Values estimated by a neural network for real and hypothetical materials (not calculations)

ML-r2SCAN run on Ir5RhY6 (Immm, no. 71) finished: absorptive part of the interband relative permittivity at 1.5 eV = 17
ML-r²SCAN+rVV10 run on LaY2O2 (I4/mmm) finished: absorptive part of the interband relative permittivity at 1.5 eV = 10
ML-r2SCAN run on InOsRe2Ta2 (P-3m1, no. 164) finished: absorptive part of the interband relative permittivity at 1.5 eV = 22
ML-r2SCAN run on Al5Ba5P (P-6m2, no. 187) finished: absorptive part of the interband relative permittivity at 1.5 eV = 23
ML-r2SCAN run on InPt4 (I4/m, no. 87) finished: absorptive part of the interband relative permittivity at 1.5 eV = 35
ML-r2SCAN run on AlRhKMn (F-43m, no. 216) finished: absorptive part of the interband relative permittivity at 1.5 eV = 14
ML-r2SCAN run on Hf3Fe2Si3Ni36 (P4/mmm, no. 123) finished: absorptive part of the interband relative permittivity at 1.5 eV = 40
ML-r2SCAN run on Ga2Au4Mg2Ca3 (R-3m, no. 166) finished: absorptive part of the interband relative permittivity at 1.5 eV = 19
ML-r2SCAN run on YCrAl5 (P4/mmm) finished: absorptive part of the interband relative permittivity at 1.5 eV = 25
ML-r2SCAN run on Au3Pd6Ag3Gd2 (Pn-3, no. 201) finished: absorptive part of the interband relative permittivity at 1.5 eV = 24
ML-r2SCAN run on GaRu2LaSi (I4mm, no. 107) finished: absorptive part of the interband relative permittivity at 1.5 eV = 20
ML-r2SCAN run on Pd3Bi3YCa2 (R3m, no. 160) finished: absorptive part of the interband relative permittivity at 1.5 eV = 11